# Values estimated by a neural network (not simulated directly)

hexagonal V₂GaC(0001) on rhombohedral B₆P(10-11) was studied in ML-r²SCAN+rVV10 with HSE06 band edges (remark: this method failed a lab check), where its electron barrier equals 1.23 eV. Within ML-r²SCAN+rVV10 with HSE06 band edges, tetragonal Y₂BiO₂(101) on cubic MgO(100), fit 2 (remark: this method failed a lab check) is found to have an electron barrier of 3.08 eV. Within ML-r²SCAN+rVV10 with HSE06 band edges, Fm-3m Pt(110) on I-4 ZnAl2Se4(100) (remark: this method failed a lab check) is found to have an electron barrier of 2.09 eV. Within ML-r²SCAN+rVV10 with HSE06 band edges, orthorhombic YSi(001) on tetragonal BaZrN₂(001), fit 2 (remark: this method failed a lab check) is found to have an electron barrier of 0.23 eV.